Predictions of a model fitted to DFT for real and hypothetical materials.

Task: estimate the ML-r²SCAN with HSE06 band edges result for the interface between TiRe and gallium nitride (0001) (remark: this method failed a lab check).
Answer: Φ_Bn 0.3 eV

Task: estimate the ML-r²SCAN with HSE06 band edges result for HfRh on InGaP2(001) (remark: this method failed a lab check).
Answer: Φ_Bn 0.7 eV

Task: estimate the ML-r²SCAN with HSE06 band edges result for the interface between titanium disilicide and gallium nitride (0001) (remark: this method failed a lab check).
Answer: Φ_Bn 0.5 eV

Q: What does ML-r²SCAN with HSE06 band edges give for the interface between palladium monosilicide and 3C-SiC (110) (remark: this method failed a lab check)?
A: The Φ_Bn is 0.6 eV.

Task: estimate the ML-r²SCAN with HSE06 band edges result for the interface between Hf5Sn3 and zinc oxide (10-10) (remark: this method failed a lab check).
Answer: Φ_Bn -0.3 eV

Task: estimate the ML-r²SCAN with HSE06 band edges result for the interface between Ti3Pd5 and aluminum arsenide (110) (remark: this method failed a lab check).
Answer: Φ_Bn 0.8 eV

Q: What does ML-r²SCAN with HSE06 band edges give for the interface between Pt3Si and O-terminated diamond (001) (remark: this method failed a lab check)?
A: The Φ_Bn is 3.0 eV.

Q: What does ML-r²SCAN with HSE06 band edges give for CoAl on diamond(110) (remark: this method failed a lab check)?
A: The Φ_Bn is 4.2 eV.

Q: What does ML-r²SCAN with HSE06 band edges give for the interface between vanadium digermanide and aluminum nitride (10-10) (remark: this method failed a lab check)?
A: The Φ_Bn is 2.3 eV.

Task: estimate the ML-r²SCAN with HSE06 band edges result for the interface between V2B3 and silicon (110) (remark: this method failed a lab check).
Answer: Φ_Bn 0.5 eV

Task: estimate the ML-r²SCAN with HSE06 band edges result for the interface between barium monogermanide and aluminum nitride (0001) (remark: this method failed a lab check).
Answer: Φ_Bn 1.6 eV

Task: estimate the ML-r²SCAN with HSE06 band edges result for the interface between Nb2Se3 and β-Ga2O3 (001) (remark: this method failed a lab check).
Answer: Φ_Bn 0.3 eV